ML-r²SCAN+rVV10 with HSE06 band edges predicts that the F-43m AlP(110)/Pm-3m CsCl(110) heterojunction has a barrier height for holes going from AlP to CsCl of 2.62 eV.

ML-r²SCAN+rVV10 with HSE06 band edges gives the R-3m RbLuS2(10-14)/I4mm Pb2ZrTiO6(110) [perovskite (100)] heterojunction a barrier height for holes going from RbLuS2 to Pb2ZrTiO6 of 1.17 eV.

ML-r²SCAN+rVV10 with HSE06 band edges predicts that the Fm-3m CaF2(110)/Fd-3m Ge(100) heterojunction, fit 4 has a barrier height for holes going from CaF2 to Ge of -6.01 eV.

ML-r²SCAN+rVV10 with HSE06 band edges predicts that I4/mcm TlInSe2(100) on R-3m Cs2O(0001) has a barrier height for holes going from TlInSe2 to Cs2O of -0.88 eV.

ML-r²SCAN+rVV10 with HSE06 band edges gives the C2/m Lu2Si2O7(110)/Fm-3m BaF2(110) heterojunction a barrier height for holes going from Lu2Si2O7 to BaF2 of 2.45 eV.

ML-r²SCAN+rVV10 with HSE06 band edges gives the R-3c Al2O3(0001)/P-43m Cu3VSe4(100) heterojunction a barrier height for holes going from Al2O3 to Cu3VSe4 of -1.75 eV.

ML-r²SCAN+rVV10 with HSE06 band edges gives the Cmcm BaZnOS(010)/F-43m TiNiSn(110) heterojunction, fit 2 a barrier height for holes going from BaZnOS to TiNiSn of -2.17 eV.

ML-r²SCAN+rVV10 with HSE06 band edges gives the Immm LiC(112)/Fm-3m BaF2(111) heterojunction, fit 2 a barrier height for holes going from LiC to BaF2 of 2.98 eV.

ML-r²SCAN+rVV10 with HSE06 band edges predicts that the Fm-3m Cs2TeCl6(100)/P4/nmm ThOS(001) heterojunction has a barrier height for holes going from Cs2TeCl6 to ThOS of -0.13 eV.

ML-r²SCAN+rVV10 with HSE06 band edges gives Fm-3m SrF2(110) on Fm-3m ScN(100) a barrier height for holes going from SrF2 to ScN of -5.79 eV.

ML-r²SCAN+rVV10 with HSE06 band edges predicts that R-3m CaGa2As2(10-14) on P63/mmc MoTe2(0001) has a barrier height for holes going from CaGa2As2 to MoTe2 of 1.50 eV.

ML-r²SCAN+rVV10 with HSE06 band edges gives the P4/nmm SnO(001)/I-42d MgGeP2(100) heterojunction a barrier height for holes going from SnO to MgGeP2 of 0.71 eV.

ML-r²SCAN+rVV10 with HSE06 band edges gives the Fm-3m SrTe(100)/P63mc BeO(11-20) heterojunction a barrier height for holes going from SrTe to BeO of 4.00 eV.

ML-r²SCAN+rVV10 with HSE06 band edges gives the Fm-3m ZrO2(110)/F-43m ScPtSb(110) heterojunction a barrier height for holes going from ZrO2 to ScPtSb of -4.23 eV.

ML-r²SCAN+rVV10 with HSE06 band edges gives the F-43m ScPtSb(110)/P42/nmc ZrO2(100) heterojunction, fit 2 a barrier height for holes going from ScPtSb to ZrO2 of 4.38 eV.

ML-r²SCAN+rVV10 with HSE06 band edges gives the Fm-3m LiBr(100)/I-42d ZnGeAs2(100) heterojunction, fit 2 a barrier height for holes going from LiBr to ZnGeAs2 of -2.52 eV.

ML-r²SCAN+rVV10 with HSE06 band edges predicts that Pnma SnSe(100) on R-3m KHoS2(10-11) (remark: 4f levels left out) has a barrier height for holes going from SnSe to KHoS2 of 1.54 eV.

ML-r²SCAN+rVV10 with HSE06 band edges predicts that the P3221 SiO2(10-10)/Fd-3m ZnGa2O4(111) heterojunction has a barrier height for holes going from SiO2 to ZnGa2O4 of -0.67 eV.

ML-r²SCAN+rVV10 with HSE06 band edges gives the I-42m Zr3GeO8(101)/P4/nmm WO3(001) heterojunction a barrier height for holes going from Zr3GeO8 to WO3 of 0.91 eV.

ML-r²SCAN+rVV10 with HSE06 band edges predicts that the F-43m InP(110)/Fm-3m SrO(100) heterojunction has a barrier height for holes going from InP to SrO of 1.38 eV.

ML-r²SCAN+rVV10 with HSE06 band edges predicts that Fm-3m LiI(100) on P-3m1 CaCd2P2(0001) has a barrier height for holes going from LiI to CaCd2P2 of -1.96 eV.

ML-r²SCAN+rVV10 with HSE06 band edges gives P212121 Ag2GeO3(001) on Pnma GeS(100) a barrier height for holes going from Ag2GeO3 to GeS of -0.86 eV.

ML-r²SCAN+rVV10 with HSE06 band edges gives the F-43m AlP(100)/P21/c LaVO4(010) heterojunction a barrier height for holes going from AlP to LaVO4 of 3.48 eV.

ML-r²SCAN+rVV10 with HSE06 band edges gives the C2/m Zn2V2O7(110)/F-43m AlSb(110) heterojunction a barrier height for holes going from Zn2V2O7 to AlSb of -2.95 eV.

ML-r²SCAN+rVV10 with HSE06 band edges predicts that the R-3c InF3(10-14)/R3m InSe(0001) heterojunction has a barrier height for holes going from InF3 to InSe of -4.74 eV.

ML-r²SCAN+rVV10 with HSE06 band edges gives Pnma Sr2Si(100) on F-43m GaAs(100) a barrier height for holes going from Sr2Si to GaAs of 0.01 eV.

ML-r²SCAN+rVV10 with HSE06 band edges gives the R-3c Al2O3(01-12)/Ia-3d Y3Al5O12(100) heterojunction a barrier height for holes going from Al2O3 to Y3Al5O12 of 0.15 eV.

ML-r²SCAN+rVV10 with HSE06 band edges gives the R-3c Ga2O3(01-12)/I-42d CuInSe2(101) heterojunction a barrier height for holes going from Ga2O3 to CuInSe2 of -2.93 eV.

ML-r²SCAN+rVV10 with HSE06 band edges predicts that the P-3m1 MgO2H2(0001)/Pmn21 Cu3PSe4(010) heterojunction has a barrier height for holes going from MgO2H2 to Cu3PSe4 of -0.43 eV.

ML-r²SCAN+rVV10 with HSE06 band edges predicts that P-3m1 ZrSe2(0001) on P4/n SrBr2(110) has a barrier height for holes going from ZrSe2 to SrBr2 of 1.01 eV.

ML-r²SCAN+rVV10 with HSE06 band edges predicts that the P42/mnm ZnSb2O6(100)/F-43m GaAs(100) heterojunction, fit 2 has a barrier height for holes going from ZnSb2O6 to GaAs of -2.87 eV.

ML-r²SCAN+rVV10 with HSE06 band edges predicts that the I4/mmm Ca4P2O(101)/I-42d CuAlTe2(110) heterojunction, fit 2 has a barrier height for holes going from Ca4P2O to CuAlTe2 of -0.09 eV.